Calculated results with some random noise added

We ran approximate HSE06 on the N-N pair (N_i–N_i) in monoclinic hafnium(IV) oxide (P21/c) and found that its transition level above valence band (-1/-2) is 3.75 eV.

We ran approximate HSE06 on the Al-S pair (Al_Ga–S_O) in beta-gallium sesquioxide (C2/m) and found that its transition level above valence band (+2/0) is 1.83 eV.